Machine-learning estimates, not calculations

crystal	symmetry	case	method	result
Hf0.5Zr0.5O2 in hafnia's polar orthorhombic form, with Hf and Zr in alternate (001) planes	-	lanthanum substituting for zirconium paired with interstitial oxygen	surrogate HSE06	binding energy for all-neutral constituents 0.8 eV
2H-MoS2	P63/mmc	Cl on S's site next to interstitial vanadium (V, which isn't a vacancy)	ML-predicted HSE06	binding energy (positive if they attract) (Cl_S(+1) + vanadium_i(+2) → Cl_S–vanadium_i(+3)) -0.78 eV
rhombohedral LaAlO3	-	nearest-neighbour configuration of Si occupying one La site and substitutional Se on the O site	surrogate HSE06	binding energy (positive if they attract) (Se_O(0) + Si_La(-1) → Se_O–Si_La(-1)) 1.05 eV
periclase (MgO)	-	Ga atom occupying a Mg site next to P replacing an O atom	surrogate HSE06	binding energy of the 0 complex 1.43 eV
sapphire (Al2O3)	-	one C atom in place of a host O atom and the In-on-Al substitution side by side	estimated HSE06	binding energy for C_O(-2) + In_Al(0) → C_O–In_Al(-2) 0.79 eV
wurtzite ZnO	P63mc	single Sn atom replacing Zn in the first coordination shell of one Hf atom in place of a host Zn atom	surrogate HSE06	binding energy associated with Hf_Zn(+2) + Sn_Zn(+1) → Hf_Zn–Sn_Zn(+3) -0.9 eV
A-type La2O3	-	N_O-Nb_La complex	ML-estimated HSE06	binding energy of the neutral pair 2.29 eV
rutile GeO2	P42/mnm	Ge_i-Na_i complex	surrogate HSE06	defect-pair binding energy for Ge_i(0) + Na_i(+1) → Ge_i–Na_i(+1) 0.64 eV
monoclinic HfO2	P21/c	B on Hf's site next to interstitial H	ML-predicted HSE06	complex binding energy for total charge -2 1.16 eV
C	Fd-3m	complex of Be at a C site and an O_i interstitial	estimated HSE06	energy lowering upon pairing, Be_C(+1) + O_i(0) → Be_C–O_i(+1) 4.58 eV
SiGe, ordered as zinc blende (the real alloy is random)	-	Bi_Ge-F_i complex	ML-estimated HSE06	energy gain upon Bi_Ge(+1) + F_i(-1) → Bi_Ge–F_i(0) 0.54 eV
wurtzite GaN	P63mc	Hf substituting for Ga adjacent to the N interstitial	estimated HSE06	binding energy with the Fermi level at the valence band's top -0.84 eV